1. GaCuSeS [No. 24], Zn_Se: an ML model of the study of a defect (r2SCAN, against HSE06's band edges) (remark: further charges may be stable) ΔE_f of the defect at midgap under optimal growth conditions for its formation 2.41 eV